Surrogate-model predictions

Crystal, Symmetry, Case, Functional, Remark, Result
InGaZnO4, P2/m, "K on Ga's site next to Mg on In's site, an ordered alloy", estimated hybrid DFT (HSE06), shallow levels aren't counted, (+/0) defect level below the bottom of the conduction band 2.46 eV
β-Ga₂O₃, C2/m, Oᵢ-Ag_Ga, surrogate hybrid DFT (HSE06), shallow levels aren't counted, (+/0) defect level below the bottom of the conduction band 3.05 eV
2H-MoS₂, -, Hf_Mo-Ge_Mo, ML-estimated hybrid DFT (HSE06), shallow levels aren't counted, (0/-) defect level below the bottom of the conduction band 1.4 eV
4H-SiC, P6₃mc, Na_C-B_Si, ML-hybrid DFT (HSE06), shallow levels aren't counted, (-/2-) defect level below the bottom of the conduction band 0.85 eV
HfSiO₄, I4₁/amd, Sc_Si-Na_Si, ML-estimated hybrid DFT (HSE06), shallow levels aren't counted, (+/0) defect level below the bottom of the conduction band 6.36 eV